Ti6GaSe3 [P21/m], (30-1) face by ML-r2SCAN meta-GGA → surface energy 1.11 J/m²
CuIn2Ge [Fm-3m], (110) face by ML-r2SCAN meta-GGA → surface energy 0.38 J/m²
SnZnZr4C2 [P-6m2], (0001) face by ML-r2SCAN meta-GGA → surface energy 1.64 J/m²
ThC [Cmcm], (023) surface by ML-r2SCAN meta-GGA → surface energy 1.06 J/m²
Zr4ThYK6Se12 [R-3c], (0001) face by ML-r2SCAN+rVV10 → surface energy 0.44 J/m²
Au3ScO6 [R3], (0001) face by ML-r2SCAN meta-GGA → surface energy 0.78 J/m²
In3PrCa [Cmcm], (101) face by ML-r2SCAN meta-GGA → surface energy 0.78 J/m²
SbO2 [Pbcn], (021) face by ML-r2SCAN meta-GGA → surface energy 0.65 J/m²
In5ScS4 [P2/m], (100) face by ML-r2SCAN+rVV10 → surface energy 0.30 J/m²
Rh7Cu11AlZr2 [P3m1], (0001) face by ML-r2SCAN meta-GGA → surface energy 1.65 J/m²
Ga2ZnS4 [I-4], (101) face by ML-r2SCAN meta-GGA → surface energy 0.64 J/m²
Mg3Be2Sn2As5P [C2], (11-1) surface by ML-r2SCAN meta-GGA → surface energy 0.75 J/m²
NpBa6O8 [Fm-3m], (100) face by ML-r2SCAN meta-GGA → surface energy 0.40 J/m²
TiCuO2 [C2/m], (100) face by ML-r2SCAN+U → surface energy 0.68 J/m²
GaTi6Sb [Pm-3], (111) face by ML-r2SCAN meta-GGA → surface energy 1.76 J/m²
CoZrF [Pnma], (111) face by ML-r2SCAN+rVV10 → surface energy 1.52 J/m²